Estimated by a model fitted to DFT

| formula | theory | remark | work of separation W_sep [J/m2] |
|---|---|---|---|
| film of cubic YPt3(100) on TiO2(100) (P4_2/mnm) | ML-estimated r²SCAN+rVV10 | this method failed a lab check: work of separation | 1.36 |
| film of fcc Pt(111) on tetragonal Hf3Ge2(110) | ML-estimated r²SCAN+rVV10 | - | 5.25 |
| film of tetragonal TiGa3(112) on cubic Ho2O3(100) | ML-estimated r²SCAN+rVV10 | this method failed a lab check: work of separation | 1.16 |
| Fm-3m MnSe(100) on R-3m NaTmS2(10-14) | ML-estimated r²SCAN+rVV10 | - | 1.18 |
| Pnma TiSi(210) on Fm-3m AcH2(111) | ML-estimated r²SCAN+rVV10 | - | 1.62 |
| film of fcc Pt(100) on cubic AlAs(111)B | ML-estimated r²SCAN+rVV10 | this method failed a lab check: work of separation | 3.36 |
| film of α-Ti3AlC2(0001) on hexagonal PtSb(10-10) | ML-estimated r²SCAN+rVV10 | - | 3.23 |
| film of rutile RuO2(110) on rock-salt TbTe(100) | ML-estimated r²SCAN+rVV10 | - | 2.92 |
| film of orthorhombic ZrSi(001) on cubic CoSi2(111) | ML-estimated r²SCAN+rVV10 | - | 2.85 |
| film of orthorhombic CaBr2(010) on SiC(100) (F-43m) | ML-estimated r²SCAN+rVV10 | - | 1.7 |
| P-6m2 TaN(10-10) on P4/nmm LaCuOSe(102) | ML-estimated r²SCAN+rVV10 | this method failed a lab check: work of separation | 1.23 |
| film of cubic SrTl(100) on orthorhombic YSi(001) | ML-estimated r²SCAN+rVV10 | - | 1.62 |
| Fm-3m Ca(110) on P4/n SrBr2(001) | ML-estimated r²SCAN+rVV10 | this method failed a lab check: work of separation | 0.48 |
| film of tetragonal Y2BiO2(103) on tetragonal TiH2(101) | ML-estimated r²SCAN+rVV10 | - | 1.24 |
| film of tetragonal MoSi2(001) on chalcopyrite-type CuPN2(101) | ML-estimated r²SCAN+rVV10 | this method failed a lab check: work of separation | 2.77 |
| Mg(0001)/Ta3N5(110) (pseudobrookite structure) interface | ML-estimated r²SCAN+rVV10 | this method failed its lab check | 1.14 |
| Pm-3m CoAl(100) on Fm-3m SrF2(111) | ML-estimated r²SCAN+rVV10 | this method failed a lab check: work of separation | 0.91 |
| film of hexagonal Ti(0001) on hexagonal LaGa2(0001) | ML-estimated r²SCAN+rVV10 | - | 3.55 |
| film of hexagonal Mo2GaC(0001) on fcc Pb(100) | ML-estimated r²SCAN+rVV10 | - | 2.68 |
| La(111)/Ru-terminated RuSi(111) (caesium chloride structure) interface | ML-estimated r²SCAN+rVV10 | this method has passed no lab check, and failed one on pairs that react | 3.63 |
| P63/mmc WB2(0001) on P4/mmm MnIr(101) | ML-estimated r²SCAN+rVV10 | - | 4.92 |
| film of cubic TiW(111) [bcc (111)] on orthorhombic InS(101) | ML-estimated r²SCAN+rVV10 | this method failed a lab check: work of separation | 3.01 |
| film of fcc Ac(111) on L12 ScRh3(111) | ML-estimated r²SCAN+rVV10 | - | 3.21 |
| film of cubic Mo3Ge(110) on hexagonal Sc5Si3(10-10) | ML-estimated r²SCAN+rVV10 | - | 4.2 |